Estimates for ideal, clean interfaces

tetragonal NbAs(001) deposited on rhombohedral KHoS2(0001) was studied in surrogate r2SCAN+rVV10 (remark: this method failed a lab check: work of separation), where its ideal work of separation equals 0.3 J/m^2. hexagonal Zr5Ge3(10-10) deposited on TaN(10-11) [P-6m2] was studied in surrogate r2SCAN+rVV10, where its ideal work of separation equals 3.6 J/m^2. Within surrogate r2SCAN+rVV10, tetragonal Ti5Se4(110) deposited on hexagonal TiSe(10-10) is found to have an ideal work of separation of 1.1 J/m^2. Within surrogate r2SCAN+rVV10, tetragonal W2B(101) deposited on cubic LuS(100) is found to have an ideal work of separation of 3.1 J/m^2. Within surrogate r2SCAN+rVV10, orthorhombic Bi2O2S(110) deposited on rhombohedral BaSnF6(11-20) is found to have an ideal work of separation of 0.3 J/m^2. Within surrogate r2SCAN+rVV10, Cr(110) bonded to TiSi(001) (FeB structure) (remark: this method has passed no lab check, and failed one on pairs that react) is found to have an ideal work of separation of 3.6 J/m^2. rhombohedral MgTiO3(0001) deposited on trigonal SrMg2Bi2(0001) was studied in surrogate r2SCAN+rVV10, where its ideal work of separation equals 1.7 J/m^2. cubic HoTl(110) deposited on C15 YRh2(110) was studied in surrogate r2SCAN+rVV10, where its ideal work of separation equals 3.3 J/m^2. Within surrogate r2SCAN+rVV10, cubic CoSi(110) deposited on fcc Al(100) is found to have an ideal work of separation of 2.4 J/m^2. Within surrogate r2SCAN+rVV10, L21 Co2FeAl(110) deposited on trigonal GeO2(10-10) (remark: this method failed a lab check: work of separation) is found to have an ideal work of separation of 2.6 J/m^2. spinel ZnRh2O4(110) deposited on chalcopyrite CuAlTe2(110) was studied in surrogate r2SCAN+rVV10, where its ideal work of separation equals 2.1 J/m^2. Within surrogate r2SCAN+rVV10, cubic MgPd(110) deposited on orthorhombic ZrGe2(010) is found to have an ideal work of separation of 2.5 J/m^2. cubic LaMg(100) deposited on rhombohedral CaCN2(01-12) was studied in surrogate r2SCAN+rVV10 (remark: this method failed a lab check: work of separation), where its ideal work of separation equals 0.7 J/m^2. PbFCl-type LaSF(101) deposited on orthorhombic SrHfO3(010) was studied in surrogate r2SCAN+rVV10, where its ideal work of separation equals 1.3 J/m^2. Within surrogate r2SCAN+rVV10, tetragonal ZrH2(101) deposited on chalcopyrite CaGeN2(001) (remark: this method failed a lab check: work of separation) is found to have an ideal work of separation of 2.1 J/m^2. Within surrogate r2SCAN+rVV10, orthorhombic Ir3Si4(100) deposited on tetragonal Cu2ZnGeSe4(001) (remark: this method failed a lab check: work of separation) is found to have an ideal work of separation of 1.2 J/m^2. Within surrogate r2SCAN+rVV10, 1T-PtTe2(0001) deposited on tetragonal HfH2(101) is found to have an ideal work of separation of 1 J/m^2. Within surrogate r2SCAN+rVV10, bcc Cr(100) deposited on L12 Ni3Si(110) is found to have an ideal work of separation of 4.4 J/m^2. rock-salt PaN(100) deposited on cubic SiC2N4(100) was studied in surrogate r2SCAN+rVV10 (remark: this method failed a lab check: work of separation), where its ideal work of separation equals 2.4 J/m^2. Within surrogate r2SCAN+rVV10, hexagonal MgB2(10-11) deposited on cubic PbS(110) (remark: this method failed a lab check: work of separation) is found to have an ideal work of separation of 1.5 J/m^2. Within surrogate r2SCAN+rVV10, β-W(111) deposited on hexagonal YGa2(0001) is found to have an ideal work of separation of 4.3 J/m^2. Within surrogate r2SCAN+rVV10, cubic TiC(100) deposited on cubic TiRu(100) is found to have an ideal work of separation of 5 J/m^2. Within surrogate r2SCAN+rVV10, cubic CoSi(111) deposited on tetragonal Ti2N(210) is found to have an ideal work of separation of 4.4 J/m^2. Within surrogate r2SCAN+rVV10, MAX-phase Ti2GaN(0001) deposited on tetragonal CuInS2(103) (remark: this method failed a lab check: work of separation) is found to have an ideal work of separation of 3.6 J/m^2. Within surrogate r2SCAN+rVV10, bcc Ra(110) deposited on FeB-type ZrGe(010) is found to have an ideal work of separation of 1.6 J/m^2. Within surrogate r2SCAN+rVV10, oP10-CrB4(101) deposited on monoclinic ZnAs2(100) (remark: this method failed a lab check: work of separation) is found to have an ideal work of separation of 1.4 J/m^2. D03 LaMg3(100) deposited on tetragonal BaSe3(001) was studied in surrogate r2SCAN+rVV10 (remark: this method failed a lab check: work of separation), where its ideal work of separation equals 2.6 J/m^2. β-WP2(010) deposited on trigonal MgCl2(0001) was studied in surrogate r2SCAN+rVV10 (remark: this method failed a lab check: work of separation), where its ideal work of separation equals 0.2 J/m^2. Within surrogate r2SCAN+rVV10, antifluorite Li2O(111) deposited on antifluorite K2Te(110) is found to have an ideal work of separation of 0.3 J/m^2. fcc Rh(110) deposited on hexagonal NiAs(10-10) was studied in surrogate r2SCAN+rVV10, where its ideal work of separation equals 3.6 J/m^2. P-421c Pd4S(001) on R-3c Ga2O3(01-12) was studied in surrogate r2SCAN+rVV10 (remark: this method failed a lab check: work of separation), where its ideal work of separation equals 1.9 J/m^2. Within surrogate r2SCAN+rVV10, hexagonal Pt2Si3(0001) deposited on hexagonal La(0001) is found to have an ideal work of separation of 3.5 J/m^2.